Within ML-r²SCAN, CaCoAu<sub>2</sub> (P4/nmm) is found to have a plasma energy ħω_p of 4.09 eV.
Within ML-r²SCAN+rVV10, a (102)-oriented surface of Sr<sub>3</sub>La<sub>9</sub>GaFe<sub>4</sub>Sb<sub>3</sub> (P4<sub>2</sub>/mcm) is found to have a vacuum work function of 2.86 eV.
Ti3CoIr2 (P-4m2) was studied in ML-r²SCAN, where its predicted E<sub>g</sub> equals 0.00 eV.
Mo<sub>3</sub>TcCo<sub>3</sub> (P6<sub>3</sub>/m) was studied in ML-r²SCAN+rVV10, where its bulk modulus equals 259 GPa.